According to ML-r2SCAN with HSE06 band edges, C on P's site in Li3P7 (space group P212121) (in the growth that favours it most) (remark: further charges may be stable) has a formation energy for E_F in the middle of the band gap of 1.9 eV.
At the ML-r2SCAN with HSE06's shift level, a-Ca-Nb-Y-O-N (cation ratio Ca:Nb:Y = 41:30:29, N/(N+O) = 0.22) (remark: a learned potential made the glass; this method failed a lab check) shows a predicted optical gap E_opt from Tauc extrapolation of 3.8 eV.
At the ML-HSE06 level, the Na2 S1 Se3 Si1 Zn1 (112) surface (space group P1) (from the bulk band edges) shows a valence band maximum below the vacuum level of 6.3 eV.
According to ML-r2SCAN with HSE06 band edges, Cl on the O site (ClO) in B3 Bi1 O6 (space group P2₁/c) (remark: further charges may be stable) has a transition level ε(0/-1) measured from the VBM of 4.6 eV.
According to ML-HSE06+SOC, the InAsP (56.25% P)/ZnTe heterojunction, strained to InSb (110) (remark: this method failed a lab check) has a ΔE_v (InAs₀.₄₃₇₅P₀.₅₆₂₅ relative to ZnTe) of 0.1 eV.
According to ML-r2SCAN+rVV10 with HSE06 band edges, P-4m2 AlInP2(100) [zincblende (110)] on Fd-3m C(110), fit 4 has a ΔE_v (AlInP₂ relative to C) of -0.3 eV.
According to ML-r2SCAN+rVV10 with HSE06 band edges, Co(0001)/rutile-structured SiO₂(100) has an electron injection barrier of 3.0 eV.
According to ML-r²SCAN, Zr7InCu2Mo4C8 (space group P-3m1) has a predicted band gap E_g of 0.0 eV.
At the ML-r2SCAN with HSE06's shift level, a-B-Mg-O-N (cation ratio B:Mg = 93:7, N/(N+O) = 0.15) (remark: a learned potential made the glass; this method failed a lab check) shows a predicted optical gap E_opt from Tauc extrapolation of 6.0 eV.
According to ML-r2SCAN+rVV10, Cu(111)/HfSi₂(101) (remark: this method failed a lab check) has a work of interfacial separation per unit area of 3.0 J m-2.
At the ML-r²SCAN level, Ba3Sc2Ni7Ag3 (space group P21) shows a formation energy per atom of -0.1 eV per atom.
According to ML-r²SCAN, Sc4AgO10 (space group P-1) has an electron band mass of 4 m₀.
At the ML-r²SCAN level, Al4 B4 Hg6 O1 Se1 (space group I4/mmm) shows a room-temperature resistivity of 23 μΩ·cm.
At the ML-r2SCAN+rVV10 level, a-BiSiScOx (Bi:Si:Sc = 56:33:11) (remark: a learned potential made the glass) shows a Young modulus of 58 GPa.
At the ML-r2SCAN+U level, Mg5 O50 V23 (space group P4/mmm) (T/K = 300) shows an isotopically pure κ_ph of 6 W/m-K.
At the ML-r2SCAN+rVV10 level, In2LiGe3 (space group Fmmm) shows a predicted band gap E_g of 0.0 eV.